Rough figures, taken from calculations and perturbed at random.

The predicted migration barrier ΔE_m in all three dimensions (upper limit) for interstitial Cl diffusion in zircon-type ZrSiO4 (I41/amd, 1+ charge state), using approximate r²SCAN, is 0.49 eV.
Method: approximate r²SCAN; property: migration barrier ΔE_m in all three dimensions (upper limit); structure: Ta migration by the interstitial mechanism in ZrSiO4 (I41/amd, zircon-type, charge +5); value: 2.38 eV.
If approximate r²SCAN is used for interstitial Zn diffusion in ordered ferroelectric Hf0.5Zr0.5O2 (Pc, 2+ charge state), the resulting upper bound to the energy barrier for 2D migration in the (0 1 0) plane is about 2.38 eV.
For diffusion of the Bi_Si-V_Si complex in 4H-SiC (P63mc, 2- charge state, unpaired electrons: 1), we find the approximate r²SCAN migration barrier ΔE_m in all three dimensions (upper limit) to be 3.9 eV.
Here the migration barrier ΔE_m in all three dimensions (upper limit) for Na migration by the interstitial mechanism in SnO (P4/nmm, tetragonal, charge +1) is given by approximate r²SCAN as about 1.45 eV.
Result for interstitial C diffusion in θ-Al2O3 (C2/m, 2- charge state), approximate r²SCAN level, migration barrier ΔE_m in all three dimensions (upper limit): 3.38 eV.
Based on approximate r²SCAN, the migration barrier ΔE_m in all three dimensions (upper limit) for B migration by the interstitial mechanism in AlN (P63mc, wurtzite, charge -1, unpaired electrons: 2) (remark: If the spin changes on the way, to 0 unpaired electrons, the barrier in r2SCAN could be as low as 0.70 eV; In HSE06 the form with 0 unpaired electrons is 0.08 eV lower, and its own barrier is 0.64 eV) is estimated at about 2.69 eV.
The value we adopt for the approximate r²SCAN migration barrier ΔE_m in all three dimensions (upper limit) of interstitial Fe diffusion in bulk 2H-WSe2 (P63/mmc, 1+ charge state, unpaired electrons: 3) is about 2.47 eV.
With exchange and correlation described by approximate r²SCAN, the migration barrier ΔE_m in all three dimensions (upper limit) for O migration by the interstitial mechanism in WSe2 (P63/mmc, bulk 2H, charge 0) is about 2.8 eV.
For interstitial F diffusion in zircon-type HfSiO4 (I41/amd, 1+ charge state), the migration barrier ΔE_m in all three dimensions (upper limit) expected from approximate r²SCAN is 1.45 eV.
